non-crystalline As₁₇Ga₁₁S₇₂ was studied in ML-r2SCAN+rVV10 (remark: a learned potential made the glass), where its formation energy equals -0.16 eV/atom.

Within ML-r2SCAN+rVV10, non-crystalline Ge₀.₈₃Sn₀.₁Mg₀.₀₇O₁.₉₃ (remark: a learned potential made the glass) is found to have a formation energy of -1.76 eV/atom.

non-crystalline Ga₄₉Se₄₅Te₆ was studied in ML-r2SCAN+rVV10 (remark: a learned potential made the glass), where its formation energy equals -0.54 eV/atom.

amorphous Zr84Ti12Si4 oxide was studied in ML-r2SCAN+rVV10 (remark: a learned potential made the glass), where its formation energy equals -3.60 eV/atom.

Within ML-r2SCAN+rVV10, non-crystalline Zn₀.₆₅Ti₀.₂₅Si₀.₁O₁.₃₅ (remark: a learned potential made the glass) is found to have a formation energy of -2.29 eV/atom.

Within ML-r2SCAN+rVV10, amorphous S83P17 oxide (remark: a learned potential made the glass) is found to have a formation energy of -1.75 eV/atom.

Within ML-r2SCAN+rVV10, non-crystalline Ta₀.₅₆Al₀.₂₂Nb₀.₁₅Hf₀.₀₇O₂.₂₄₅ (remark: a learned potential made the glass) is found to have a formation energy of -3.07 eV/atom.

Within ML-r2SCAN+rVV10, non-crystalline Si₀.₅₄Al₀.₂₇Ba₀.₁₂Ti₀.₀₇O₁.₇₄₅ (remark: a learned potential made the glass) is found to have a formation energy of -3.11 eV/atom.

Within ML-r2SCAN+rVV10, non-crystalline Si₀.₈₂P₀.₁₄Mg₀.₀₄O₂.₀₃ (remark: a learned potential made the glass) is found to have a formation energy of -2.86 eV/atom.

Within ML-r2SCAN+rVV10, non-crystalline Si₀.₅₈Zn₀.₄₂O₁.₅₈ (remark: a learned potential made the glass) is found to have a formation energy of -2.50 eV/atom.

non-crystalline Al₀.₃₈Ca₀.₃₃Hf₀.₂₉O₁.₄₈ was studied in ML-r2SCAN+rVV10 (remark: a learned potential made the glass), where its formation energy equals -3.44 eV/atom.

Within ML-r2SCAN+rVV10, amorphous Sb5Se78Te17 (remark: a learned potential made the glass) is found to have a formation energy of 0.08 eV/atom.